Estimated by a model fitted to DFT

compound; functional; remark; result
orthorhombic CoGe₂(201)/cubic HfMo₂(110); ML-r2SCAN+rVV10; -; work of interfacial separation 4.1 J/m2
orthorhombic PdSi(011)/cubic LiI(111); ML-r2SCAN+rVV10; this method failed a lab check: work of separation; work of interfacial separation 0.4 J/m2
P42/mnm ZnF2(110) on R-3m Sr3V2O8(01-12); ML-r2SCAN+rVV10; -; work of interfacial separation 0.8 J/m2
orthorhombic TiGe₂(010)/trigonal Ba₅Nb₄O₁₅(0001); ML-r2SCAN+rVV10; this method failed a lab check: work of separation; work of interfacial separation 0.5 J/m2
I4/mmm In(110) on Cmcm NiB(010); ML-r2SCAN+rVV10; -; work of interfacial separation 1.9 J/m2
tetragonal MnPt(110)/hexagonal Ta₂AlC(0001); ML-r2SCAN+rVV10; -; work of interfacial separation 4.7 J/m2
cubic Ra(110)/cubic Cr₃Si(110); ML-r2SCAN+rVV10; -; work of interfacial separation 1.9 J/m2
tetragonal SrGa₄(112)/orthorhombic TiSi(001); ML-r2SCAN+rVV10; -; work of interfacial separation 1.7 J/m2
cubic YPd₃(111)/hexagonal Ti(0001); ML-r2SCAN+rVV10; -; work of interfacial separation 4.1 J/m2
cubic NaBr(110)/cubic ZnAl₂O₄(110); ML-r2SCAN+rVV10; -; work of interfacial separation 0.7 J/m2
cubic Ta(100)/cubic HfW₂(100); ML-r2SCAN+rVV10; -; work of interfacial separation 5.6 J/m2
Fm-3m Pd(111) on P63/mmc LiO(0001); ML-r2SCAN+rVV10; this method failed a lab check: work of separation; work of interfacial separation 1.1 J/m2
hexagonal Ti₂AlN(0001)/hexagonal AlN(0001)A; ML-r2SCAN+rVV10; this method failed a lab check: work of separation; work of interfacial separation 5 J/m2
hexagonal Ti₂GaC(0001)/cubic Si(100); ML-r2SCAN+rVV10; this method failed a lab check: work of separation; work of interfacial separation 3.9 J/m2
cubic SnF₃(100)/cubic TiPtGe(110); ML-r2SCAN+rVV10; -; work of interfacial separation 1.2 J/m2
tetragonal K₂PdCl₄(100)/rhombohedral KLaTe₂(0001); ML-r2SCAN+rVV10; -; work of interfacial separation 0.6 J/m2
cubic Ag(110)/hexagonal MgB₂(0001); ML-r2SCAN+rVV10; -; work of interfacial separation 2.4 J/m2
Fm-3m Rh2P(100) on Cmcm TiSi2(010); ML-r2SCAN+rVV10; -; work of interfacial separation 5.3 J/m2
cubic RuAl(111)/cubic NbN(100); ML-r2SCAN+rVV10; -; work of interfacial separation 3.5 J/m2
Fe(110) coating on TaN-terminated Ta₂N(101̄1); ML-r2SCAN+rVV10; this method has passed no lab check, and failed one on pairs that react; work of separation (WoS) 3.3 J/m2
orthorhombic CaAg(111)/hexagonal AlB₂(101̄2); ML-r2SCAN+rVV10; -; work of interfacial separation 2.1 J/m2
Sr(001) coating on InTaO₄(1̄11); ML-r2SCAN+rVV10; this method failed a lab check: a work of adhesion's change between two substrates; work of separation (WoS) 2.4 J/m2
cubic ZrRu(110)/tetragonal Ti₅Se₄(100); ML-r2SCAN+rVV10; -; work of interfacial separation 1.8 J/m2
tetragonal ZnF₂(110)/cubic Cs₂SnCl₆(100); ML-r2SCAN+rVV10; -; work of interfacial separation 0.2 J/m2